Every entry in this file is a machine-learned estimate of what the listed functional would return, not a calculated or measured result. Some random noise has been added.

The ML-HSE06 number for the neutral-state binding energy of Se on the C sublattice in the first coordination shell of the Bi-on-Si substitution in 4H-SiC is 0.2 eV.
[ML-HSE06] The pairing energy (isolated neutral defects minus neutral pair, positive if bound) for Si containing Cr occupying one Si site and Ti on a host lattice site as nearest neighbours is about 1.2 eV.
Our ML-r2SCAN estimate of the best-site segregation energy for Al on a host lattice site at the interface of Si(001) with an overlayer of Ti (hcp) (remark: an idealized interface) is -1.3 eV.
Entry for the complex formed when the Li_i defect joins a complex of one vacancy and two As on adjoining lattice sites in silicon: ML-HSE06 interstitial binding energy (relative to the existing neutral cluster and a distant neutral interstitial, positive if bound) = 1.82 eV.
Within ML-r2SCAN+rVV10, the work of adhesion (energy per area to part the interface into relaxed surfaces, leaving the impurity where the energy is lower) for an interface holding B at a dose of 1.2e15 cm^-2 between Ag(001) and tetragonal zirconia-type ZrO2(101) (remark: this method failed a lab check: a work of adhesion's change between two substrates) comes to 1.01 J/m².
ML-r2SCAN puts the interfacial segregation energy (energy at the preferred interface site, taking the semiconductor interior as zero) for one Zn atom in an interstitial position at the junction of YPd3 and Si(001) (remark: an idealized interface) at about -1.9 eV.
For one Li atom adsorbed on the sheet immediately neighbouring Mo at a site normally held by W in monolayer WS2, we find the ML-HSE06 neutral-pair binding energy (positive when the pair is more stable than its separate neutral parts) to be about 1.6 eV.
Evaluating the neutral-state binding energy for a defect pair in germanium with an extra Hf atom between lattice sites next to Cd on the Ge sublattice with ML-HSE06 gives about 1.9 eV.
Density functional theory with ML-r2SCAN puts the interfacial segregation energy for an interstitial Cr atom placed at the ScGe (CrB type)-on-Si(001) interface (remark: an idealized interface) at -2.2 eV.
ML-HSE06 binding energy for silicon containing the Ge_Si substitutional defect and substitutional Te on the Si site as nearest neighbours (remark: all defects neutral): about 0.88 eV.
